Surrogate-model predictions

1. Cr3C(001) (Pnma) on CdO(100) (Fm-3m): ML-r2SCAN+rVV10 (remark: this method failed a lab check: work of separation) work of separation W_sep 2.62 J m-2
2. Sr(10-11) (P6_3/mmc) on FeB(110) (Pnma): ML-r2SCAN+rVV10 work of separation W_sep 2.05 J m-2
3. Be(0001) (P6_3/mmc) on LaPd3(111) (Pm-3m): ML-r2SCAN+rVV10 work of separation W_sep 2.97 J m-2
4. Sc2C(10-10) (P-3m1) on Sr(0001) (P6_3/mmc): ML-r2SCAN+rVV10 work of separation W_sep 1.14 J m-2
5. GeS(100) (Pnma) on MgV2O6(001) (C2/m): ML-r2SCAN+rVV10 work of separation W_sep 0.31 J m-2
6. InP(111)B (F-43m) on Ge4As2Te7(0001) (R-3m): ML-r2SCAN+rVV10 work of separation W_sep 0.37 J m-2
7. NbN(100) (Fm-3m) on Mo3B2(100) (P4/mbm): ML-r2SCAN+rVV10 work of separation W_sep 4.56 J m-2
8. NiSi(111) (Pnma) on Fe(100) (Im-3m): ML-r2SCAN+rVV10 work of separation W_sep 4.53 J m-2
9. DyH2(111) (Fm-3m) on Cs2GeF6(111) (Fm-3m): ML-r2SCAN+rVV10 (remark: this method failed a lab check: work of separation) work of separation W_sep 0.3 J m-2
10. Ag(100) (Fm-3m) on NaN3(11-20) (R-3m): ML-r2SCAN+rVV10 (remark: this method failed a lab check: work of separation) work of separation W_sep 0.45 J m-2
11. SiC(110) (F-43m) on ZnCl2(010) (Pna2_1): ML-r2SCAN+rVV10 work of separation W_sep 1.25 J m-2
12. Pm-3m ZrRu(111) on I4/mmm In(110): ML-r2SCAN+rVV10 work of separation W_sep 3.55 J m-2
13. V3B4(001) (Immm) on PtSi(100) (Pnma): ML-r2SCAN+rVV10 work of separation W_sep 4.08 J m-2
14. InSb(110) (F-43m) on Cu2S(101) (P4_32_12): ML-r2SCAN+rVV10 work of separation W_sep 0.63 J m-2
15. NbGa3(001) (I4/mmm) on PtSe2(0001) (P-3m1): ML-r2SCAN+rVV10 work of separation W_sep 1.18 J m-2
16. Rh(001) coating on Ni2Si(100): ML-r2SCAN+rVV10 (remark: this method has passed no lab check, and failed one on pairs that react) work of separation W_sep 4.39 J m-2
17. P-3m1 La2O2S(0001) on Pbcm PbO(100): ML-r2SCAN+rVV10 work of separation W_sep 0.4 J m-2
18. Y5Si3(10-10) (P6_3/mcm) on Er(10-11) (P6_3/mmc): ML-r2SCAN+rVV10 work of separation W_sep 2.48 J m-2
19. NbAs(103) (I4_1md) on V6Si5(010) (Ibam): ML-r2SCAN+rVV10 work of separation W_sep 2.77 J m-2
20. Ta(100) (Im-3m) on Nb4N5(001) (I4/m): ML-r2SCAN+rVV10 work of separation W_sep 3.71 J m-2
21. Tb(0001) (P6_3/mmc) on ScB2(0001) (P6/mmm): ML-r2SCAN+rVV10 work of separation W_sep 4.27 J m-2
22. Cu(100) (Fm-3m) on Fe4N(100) (Pm-3m): ML-r2SCAN+rVV10 work of separation W_sep 3.56 J m-2
23. AgMg(110) coating on corundum-type Ga2O3(11−20): ML-r2SCAN+rVV10 (remark: this method failed a lab check: a work of adhesion's change between two substrates) work of separation W_sep 1.6 J m-2
24. Zr3Ge(100) (P4_2/n) on NbAs(001) (I4_1md): ML-r2SCAN+rVV10 work of separation W_sep 3.79 J m-2
25. PbCl2(100) (Pnma) on SrMg2Sb2(10-11) (P-3m1): ML-r2SCAN+rVV10 work of separation W_sep 0.51 J m-2
26. P4/mmm TiAl(101) on Pm-3m TaIr3(110): ML-r2SCAN+rVV10 work of separation W_sep 5.26 J m-2
27. Co2MnGa(100) (Fm-3m) on SrZrO3(010) (Pnma): ML-r2SCAN+rVV10 (remark: this method failed a lab check: work of separation) work of separation W_sep 2.16 J m-2
28. P63/mcm Zr5Ge3(10-10) on Fm-3m Mg2Sn(110): ML-r2SCAN+rVV10 (remark: this method failed a lab check: work of separation) work of separation W_sep 2.28 J m-2
29. R-3m Bi4Se3(0001) on I41/amd MoB(001): ML-r2SCAN+rVV10 work of separation W_sep 1.25 J m-2
30. Ta2Ni(110) (I4/mcm) on BaCu2Se2(001) (Pnma): ML-r2SCAN+rVV10 (remark: this method failed a lab check: work of separation) work of separation W_sep 3.75 J m-2
31. V3Si(100) (Pm-3n) on YB2(10-11) (P6/mmm): ML-r2SCAN+rVV10 work of separation W_sep 3.15 J m-2
32. Mo3Ge(111) (Pm-3n) on Hf2S(10-10) (P6_3/mmc): ML-r2SCAN+rVV10 work of separation W_sep 3.09 J m-2